Surrogate-model predictions

Task: estimate the estimated HSE result for a pair made of a lanthanum atom occupying a hafnium lattice site and a tungsten atom occupying a hafnium lattice site in HfO$_2$ (Pca2$_1$, no. 29).
Answer: E$_b$ for Fermi level at the host's own trapped hole's level (isolated defects minus complex) -0.06 eV

Task: estimate the ML-estimated HSE result for a pair made of cobalt in an interstitial position and a nitrogen interstitial in BN (F$\bar{4}$3m, no. 216).
Answer: E$_b$ for Co$_{\mathrm{i}}$[+2] + N$_{\mathrm{i}}$[0] -> (Co$_{\mathrm{i}}$–N$_{\mathrm{i}}$)[+2] (isolated defects minus complex) 1.7 eV

Task: estimate the ML-HSE result for P on Si's site next to Re on Si's site in 4H-SiC (P63mc).
Answer: E$_b$ for Fermi energy at the conduction band edge (isolated defects minus complex) 1.02 eV

Q: What does surrogate HSE give for Sc on In's site next to W on In's site in zinc-blende InP (F-43m)?
A: The E$_b$ for Sc$_{\mathrm{In}}$[0] + W$_{\mathrm{In}}$[+1] -> (Sc$_{\mathrm{In}}$–W$_{\mathrm{In}}$)[+1] (isolated defects minus complex) is 0.06 eV.

Q: What does surrogate HSE give for a pair made of an iron atom occupying a gallium lattice site and oxygen in an interstitial position in α-GaN (remark: shallow levels aren't counted)?
A: The (+1/0) CTL below the CBM is 2.58 eV.

Task: estimate the ML-predicted HSE result for a pair made of a niobium atom occupying an aluminum lattice site and hydrogen in an interstitial position in θ-Al$_2$O$_3$ (remark: shallow levels aren't counted).
Answer: (0/-1) CTL above the VBM 5.38 eV

Q: What does surrogate HSE give for a pair made of an aluminum atom occupying a silicon lattice site and an yttrium atom occupying a silicon lattice site in quartz (SiO$_2$) (P3$_2$21, no. 154)?
A: The E$_b$ for Al$_{\mathrm{Si}}$[0] + Y$_{\mathrm{Si}}$[+1] -> (Al$_{\mathrm{Si}}$–Y$_{\mathrm{Si}}$)[+1] (isolated defects minus complex) is 1.38 eV.

Task: estimate the estimated HSE result for a pair made of a copper atom occupying a gallium lattice site and a zirconium atom occupying a gallium lattice site in beta-Ga$_2$O$_3$ (remark: shallow levels aren't counted).
Answer: (0/-1) CTL above the VBM 2.38 eV

Task: estimate the ML-predicted r²SCAN result for diffusion of the Sc$_{\mathrm{Zr}}$-Va$_{\mathrm{Zr}}$ complex in tetragonal ZrO$_2$ (5- charge state).
Answer: migration barrier 2.96 eV

Task: estimate the ML-estimated HSE result for a pair made of a sodium atom occupying an aluminum lattice site and a tin atom occupying an aluminum lattice site in wurtzite AlN.
Answer: E$_b$ for Na$_{\mathrm{Al}}$[-2] + Sn$_{\mathrm{Al}}$[-1] -> (Na$_{\mathrm{Al}}$–Sn$_{\mathrm{Al}}$)[-3] (isolated defects minus complex) -0.53 eV

Q: What does surrogate HSE give for B on Hf's site next to a vacancy of Hf in HfZrO4 (Pc) (an ordered alloy)?
A: The E$_b$ for B$_{\mathrm{Hf}}$[-1] + Va$_{\mathrm{Hf}}$[-2] -> (B$_{\mathrm{Hf}}$–Va$_{\mathrm{Hf}}$)[-3] (isolated defects minus complex) is 0.86 eV.

Task: estimate the estimated r²SCAN result for Sb migration by the vacancy mechanism in GeO2 (P42/mnm) (rutile, on Ge's site, paired with a vacancy of Ge, charge -3).
Answer: migration barrier 3.13 eV

Task: estimate the ML-predicted HSE result for a pair made of a titanium atom occupying a zinc lattice site and manganese in an interstitial position in InGaZnO$_4$ (P2/m, no. 10) (ordered alloy).
Answer: E$_b$ for Ti$_{\mathrm{Zn}}$[+2] + Mn$_{\mathrm{i}}$[+1] -> (Ti$_{\mathrm{Zn}}$–Mn$_{\mathrm{i}}$)[+3] (isolated defects minus complex) -0.61 eV

Task: estimate the estimated HSE result for Zn migration by the vacancy mechanism in Si (Fd-3m) (diamond-cubic, on Si's site, paired with a vacancy of Si, charge +2).
Answer: migration barrier 1.44 eV